compound	symmetry	functional	remark	result
triclinic C18H8BrClF2O3	P-1, triclinic	ML-r²SCAN	-	static εr 4.15
Fm-3m Ir2P(100) on Pnnm In4Se3(010)	-	ML-r2SCAN+rVV10 with HSE06 band edges	this method failed a lab check	Schottky barrier height for electrons 0.09 eV